Machine-learning estimates, not calculations

At the estimated HSE06 level, N on the C site next to an extra, interstitial Mn atom in diamond shows a binding energy at E_F = mid-gap of 2.17 eV. According to surrogate HSE06, the Ga_Hf-La_Hf pair in HfZrO4 [Pc] (an ordered alloy) (remark: shallow levels aren't counted) has a thermodynamic charge transition level (-2/-4) from the valence band of 5.46 eV. At the estimated HSE06 level, K on the Mo sublattice paired with substitutional O on the S site at nearest-neighbour distance in bulk 2H-MoS2 shows an energy gain upon K_Mo(-1) + O_S(0) → K_Mo–O_S(-1) of 1.38 eV. At the surrogate HSE06 level, Cu substituting for Ga and Cd occupying one Ga site side by side in zinc-blende GaP (remark: shallow levels aren't counted) shows a thermodynamic charge transition level (-1/-2) from the valence band of 0.55 eV. According to ML-predicted HSE06, the Mg_Si-Si_C pair in 4H-SiC [P63mc] has a binding energy (positive if they attract) (Mg_Si(-2) + Si_C(0) → Mg_Si–Si_C(-2)) of -0.3 eV. According to ML-HSE06, a Mg_Hf substitution next to W at a Hf site in polar orthorhombic HfO2 (remark: shallow levels aren't counted) has a ε(-3/-5) − E_V of 5.45 eV. According to ML-estimated HSE06, Ga at a Si site next to Te on the N site in beta-Si3N4 [P63/m] has a charge-conserving binding energy for Ga_Si(0) + Te_N(+1) → Ga_Si–Te_N(+1) of 1.59 eV. At the surrogate HSE06 level, the N_O-Sr_Sc complex in cubic Sc2O3 (remark: shallow levels aren't counted) shows a 0/-1 level, VBM-referenced of 2.39 eV. At the ML-HSE06 level, interstitially diffusing Cr [0] in ZnO [P63mc] (wurtzite) shows a diffusion barrier of 0.95 eV. According to ML-predicted HSE06, a complex of C in place of one O atom and La replacing a Si atom in HfSiO4 [I41/amd] has a binding energy of the pair in charge state -3 of -1.06 eV. According to surrogate HSE06, the Mg_Al-Na_Al pair in sapphire (Al2O3) (remark: shallow levels aren't counted) has a location of ε(0/-1) above the valence band edge of 1.1 eV. According to ML-predicted HSE06, a nearest-neighbor pair of a Fe interstitial and substitutional As on the Se sublattice in 2H-WSe2 [P63/mmc] (remark: shallow levels aren't counted) has a E_C − ε(+1/0) of 0.47 eV. According to ML-predicted HSE06, the Cu_Si-W_Zr pair in ZrSiO4 [I41/amd] (remark: shallow levels aren't counted) has a (+2/+1) level measured from the valence band maximum of 0.75 eV. At the ML-HSE06 level, the 1NN complex of Sr on the Zr sublattice with a single In atom replacing Zr in monoclinic ZrO2 shows a binding energy of the complex formed via In_Zr(-1) + Sr_Zr(-2) → In_Zr–Sr_Zr(-3) of -0.23 eV. According to estimated HSE06, the Cl_P-Si_In pair in zinc-blende InP (remark: shallow levels aren't counted) has a ε(+3/+1) − E_V of 0.6 eV. At the estimated r2SCAN level, Ag(Si) diffusing via V(Si) [-1] in Si (diamond-cubic) shows a rate-limiting migration barrier of 1.78 eV. At the estimated HSE06 level, the P_Si-S_O complex in α-quartz SiO2 [P3221] (remark: shallow levels aren't counted) shows a transition level above valence band (+2/+1) of 0.02 eV. According to ML-HSE06, Ca in place of one Al atom beside As replacing a N atom in wurtzite AlN has a binding energy (positive if they attract) (As_N(+3) + Ca_Al(+1) → As_N–Ca_Al(+4)) of 2.55 eV. At the ML-HSE06 level, an interstitial K atom and Be on the La sublattice on neighbouring sites in rhombohedral LaAlO3 (remark: shallow levels aren't counted) shows a location of ε(+1/0) above the valence band edge of 0.69 eV. According to ML-predicted HSE06, Ta_La bound to a nearest-neighbour La vacancy with charge -2 in La2O3 [P-3m1] (hexagonal) has a migration energy of 1.99 eV. At the estimated HSE06 level, an extra, interstitial nickel atom next to a tellurium atom at an interstitial site in zinc-blende CdTe shows a neutral binding energy of 0.35 eV. According to ML-predicted HSE06, the Al_Ga-Ni_Ga complex in zinc-blende GaAs (remark: shallow levels aren't counted) has a transition level below conduction band (0/-1) of 1.18 eV. At the estimated r2SCAN level, Se hopping via vacancies in Cu [Fm-3m] (fcc, on Cu's site, paired with a vacancy of Cu) shows a long-range migration barrier of 0.92 eV. According to surrogate HSE06, a defect pair of a C dopant on a B site and a vanadium interstitial defect in hexagonal boron nitride has a binding energy (positive if they attract) (between neutral defects) of 2.07 eV.